Co12H30IKP6O6 (space group R-3) | ML-r2SCAN + spin-orbit coupling | conduction spin splitting: 0 meV
Na3PO4 (trisodium phosphate) (space group Pmn2_1) | ML-r2SCAN + spin-orbit coupling | conduction spin splitting: 0 meV
KBaNbS4 (space group P2_1/m) | ML-r2SCAN + spin-orbit coupling | conduction spin splitting: 0 meV
K2SnAs2O6 (space group P-3m1) | ML-r2SCAN + spin-orbit coupling | conduction spin splitting: 0 meV
NaSr3AlO6 (space group C2/c) | ML-r2SCAN + spin-orbit coupling | conduction spin splitting: 0 meV
Zn2GaVN4 (space group I-4) | ML-r2SCAN + spin-orbit coupling | conduction spin splitting: 0 meV
InAgGe11Te12S4 (space group P-1) | ML-r2SCAN + spin-orbit coupling | conduction spin splitting: 0 meV
YLaGa3O7 (space group Cmm2) | ML-r2SCAN + spin-orbit coupling | conduction spin splitting: 0 meV
C8H12Cl3N5Re (space group C2/c) | ML-r2SCAN + spin-orbit coupling | conduction spin splitting: 0 meV
K2HgBr4 (potassium tetrabromomercurate) (space group Pbam) | ML-r2SCAN + spin-orbit coupling | conduction spin splitting: 0 meV
La2MgSnO6 (space group R-3) | ML-r2SCAN + spin-orbit coupling | conduction spin splitting: 0 meV
Rb2Nb2As2S11 (space group P21/m) | ML-r2SCAN + spin-orbit coupling | conduction spin splitting: 0 meV